Surrogate-model predictions

Compound	Theory	Remark	Work of separation [J/m²]
R3̄m NaScO₂ (0001) covered by R3̄m KLaO₂ (101̄4)	ML-predicted r²SCAN+rVV10	-	0.68
SnO (001)–Mg (0001) interface	ML-predicted r²SCAN+rVV10	this method failed a lab check: a work of adhesion's change between two substrates	0.34
I4₁/a CaMoO₄ (112) covered by P6₃mc MgTe (101̄0)	ML-predicted r²SCAN+rVV10	-	0.84
R3̄m RbNdSe₂ (101̄4) covered by R3̄m KErTe₂ (101̄4)	ML-predicted r²SCAN+rVV10	-	0.89
Pnma HfSi(210) on Pa-3 MgTe2(100)	ML-predicted r²SCAN+rVV10	this method failed a lab check: work of separation	1.09
I4/mmm In (110) covered by Im3̄m Fe (100)	ML-predicted r²SCAN+rVV10	-	2.73
P6/mmm LaCu2(10-11) on P4/nmm BiOCl(001)	ML-predicted r²SCAN+rVV10	this method failed a lab check: work of separation	0.66
P42/mnm Ti2N(210) on P6/mmm SrPd5(10-10)	ML-predicted r²SCAN+rVV10	-	4.77